Estimates from a network trained on simulations for materials that may not exist (not calculations).

We ran ML-r2SCAN on MoMnCoTe (F-43m) and found that its electron spin polarisation at ε_F is 71 %.